Calculated results with some random noise added

Crystal, Symmetry, System, Theory, Remark, Result
h-BN, P63/mmc, N on B's site next to O on N's site, approximate HSE06, -, transition level above valence band (+1/0) 1.82 eV
zinc blende GaAs, -, In–H complex (In_Ga–H_i), approximate HSE06, -, binding energy (positive if they attract) (between neutral defects) -0.01 eV
HfZrO4, Pc, "C on O's site next to Y on Zr's site, an ordered alloy", approximate HSE06, -, transition level above valence band (-1/-2) 3.97 eV
hexagonal La2O3, -, Al–Zr complex (AlLa–ZrLa), approximate HSE06, the host may rearrange around Al_La–Zr_La(+2), transition level above valence band (+2/+1) 0.51 eV
diamond cubic Si, Fd-3m, Bi–Zn complex (BiSi–ZnSi), approximate HSE06, -, binding energy (positive if they attract) (Fermi level at the valence band's top) 1.04 eV
alpha-Al2O3, R-3c, C on O's site next to a vacancy of O, approximate HSE06, -, binding energy (positive if they attract) (C_O(0) + v_O(+2) → C_O–v_O(+2)) 0.62 eV
Ga2O3, C2/m, "Ti interstitial migration, β-phase, +2 charge state", approximate r²SCAN, "In r2SCAN a form with the displaced host atom further from the guest, or the host further rearranged, lies up to 0.2 eV below the lowest compact form; In r2SCAN, at the highest saddle, a mostly filled level lies 0.21 eV above the host's conduction edge, so with that method's gap the defect may not hold this charge there; The program warned of excitonic_instability at the lowest form or on the highest hop, so an electronic state may not be the lowest; At the highest saddle the closed shell isn't the lowest electronic state", migration barrier (along [0 0 1]) 0.92 eV
hexagonal GaN, -, As–Fe complex (AsN–FeGa), approximate HSE06, -, transition level above valence band (+2/+1) 0.1 eV